Output of a DFT surrogate for possibly hypothetical materials (not first-principles results):

According to ML-GW (G0W0@HSE06), PaNb2I4 (P21/c) has an estimated bandgap of 0.7 eV. At the ML-HSE level, tetragonal CoTiPO6 (#102) shows an estimated bandgap of 2.5 eV. According to ML-HSE, orthorhombic Ba2CrO3 (#63) has an estimated bandgap of 2.2 eV. According to ML-DD-r2SCANH with spin-orbit coupling, tetragonal Ba2SiO4 (#139) has an estimated bandgap of 5.8 eV. At the ML-HSE level, triclinic TlTa4Sb11O32 (#1) shows an estimated bandgap of 2.9 eV. According to ML-HSE, orthorhombic Tl(NH3)(NH2)Cl2 (#39) has an estimated bandgap of 3.7 eV. According to ML-HSE, rhombohedral CaIBr (#160) has an estimated bandgap of 4.9 eV. At the ML-HSE level, monoclinic ZnMn4O8 (#12) shows an estimated bandgap of 2.2 eV.